1. trigonal NaTbTe<sub>2</sub> [P3m1]: ML-rev-vdW-DF2 (remark: 4f levels left out) estimated band gap 1.18 eV
2. Cd0.4375Mg0.5625S/Si0.96875Ge0.03125 on InP(110): ML-HSE06+SOC (remark: this method failed a lab check) electron barrier from the first layer into the second -0.34 eV
3. triclinic C<sub>26</sub>H<sub>26</sub>BrN<sub>3</sub>O<sub>3</sub> [P1], (114)-oriented surface: ML-r2SCAN meta-GGA surface energy 0.06 J/m2
4. monoclinic Hf<sub>5</sub>Nb<sub>2</sub> [C2/c], (100)-oriented surface: ML-r2SCAN meta-GGA surface energy 1.95 J/m2
5. TaB<sub>2</sub>(10-11) on top of As<sub>2</sub>Se<sub>3</sub>(010): ML-r2SCAN+rVV10 (remark: this method failed a lab check) work of separation 0.81 J/m²
6. Sc3Zr2N4 [P-3m1]: ML-OFR2 energy of formation -1.85 eV/atom
7. rhombohedral Cs<sub>6</sub>NpO<sub>6</sub> [R-3], absolute temperature 300 K: ML-r2SCAN meta-GGA isotopically pure lattice thermal conductivity 0.90 W/(m K)
8. orthorhombic AlCuMgTe<sub>3</sub> [C222<sub>1</sub>]: ML-r2SCAN meta-GGA electronic permittivity by r2SCAN 7.17
9. SrTiO3/BaZrO3 on KTaO3(001): an ML model of a dielectric-dependent hybrid+SOC (remark: this method failed a lab check) electron barrier from the first layer into the second 1.28 eV
10. Ba5MgNb5Ru4Pt [Fmm2]: ML-r2SCAN meta-GGA estimated band gap 0.00 eV
11. orthorhombic Mn<sub>3</sub>OZn [Cmcm]: ML-r2SCAN meta-GGA phonon-limited resistivity at 300 K 57 μΩ cm
12. amorphous 58.7In<sub>2</sub>O<sub>3</sub>·28.6HfO<sub>2</sub>·12.7SiO<sub>2</sub>: ML-r2SCAN meta-GGA (remark: a learned potential made the glass) static dielectric constant 16.0
13. AgZnGa [F-43m]: ML-r2SCAN meta-GGA estimated band gap 0.00 eV
14. triclinic Ca<sub>4</sub>CoO<sub>12</sub>Ru<sub>2</sub>Ti [P-1], absolute temperature 300 K: ML-r2SCAN+U isotopically pure lattice thermal conductivity 5.5 W/(m K)
15. trigonal Ca<sub>2</sub>Sb<sub>2</sub>Sr [P-3m1], (0001)-oriented surface, from the bulk band edges: ML-HSE06 hybrid DFT ionization energy 3.32 eV
16. trigonal Ag<sub>3</sub>Bi<sub>4</sub>MgO<sub>12</sub> [P-3]: ML-r2SCAN+U estimated band gap 0.00 eV